# Surrogate-model predictions for materials that may not exist

compound	symmetry	theory	ΔH_f [eV/atom]
La6ZnAgRh	Immm	ML-r²SCAN	-0.3
SrSe3	Pc	ML-r²SCAN+rVV10	-1.1
Ba3Zn2O5	Fmm2	ML-r²SCAN	-2.3
NbNi8As2	Immm	ML-GGA-PBEsol	-0.3
In2Fe4GaB4	Fmmm	ML-r²SCAN	0.0
NbZnN	P-3m1	ML-r²SCAN	-0.7
Ni11Sn3Si3	P-62m	ML-r²SCAN	-0.3
Cu2Ge	Cmcm	ML-r²SCAN	0.1
NaInCl4	Pbcn	ML-r²SCAN+rVV10	-1.7
In2C3Te3	P-3m1	ML-r²SCAN+rVV10	-0.2
NaThW2O8Cl	P1	ML-r²SCAN	-2.7
Ca5MgCu	R-3m	ML-r²SCAN	0.0